Formula  Theory  Remark  Valence band offset (film relative to the substrate) [eV]
Pnma BaCu2Se2 (101)/P3_121 Se (10-10) interface  ML-r²SCAN+rVV10 with HSE06 band edges  -  0.56
R-3m Cs2O(0001) on P63mc ZnO(10-10)  ML-r²SCAN+rVV10 with HSE06 band edges  -  2.30
Cmcm CaSO4 (100)/P6_3/mmc WS2 (0001) interface  ML-r²SCAN+rVV10 with HSE06 band edges  -  -3.38
Fm-3m SrSe (100)/F-43m CdTe (110) interface  ML-r²SCAN+rVV10 with HSE06 band edges  -  -0.51
I4_1/amd HfSiO4 (101)/P-3m1 BaMg2Bi2 (10-11) interface  ML-r²SCAN+rVV10 with HSE06 band edges  -  -5.01
I-42d AgAlSe2 (110)/Imma Zn2SnO4 (001) [spinel (100)] interface  ML-r²SCAN+rVV10 with HSE06 band edges  -  1.64
I4/mmm Ba2ZnN2 (001)/F-43m ZnTe (100) interface  ML-r²SCAN+rVV10 with HSE06 band edges  -  0.58
P-4m2 HgCdTe2 (100) [zincblende (110)]/Pmn2_1 AgCd2GaS4 (100) interface  ML-r²SCAN+rVV10 with HSE06 band edges  -  1.04
Pnma Sr2Sn (100)/P6_3mc ZnO (11-20) interface  ML-r²SCAN+rVV10 with HSE06 band edges  -  2.64
P2_13 ZrOS (100)/I-43m Ca4Al6O13 (100) interface  ML-r²SCAN+rVV10 with HSE06 band edges  -  1.91
I4_1/amd GdVO4 (100)/F-43m ZnTe (100) interface  ML-r²SCAN+rVV10 with HSE06 band edges  4f levels left out  -3.94
Pnma GdAlO3 (001)/I-42m Zr3GeO8 (001) interface  ML-r²SCAN+rVV10 with HSE06 band edges  4f levels left out  0.22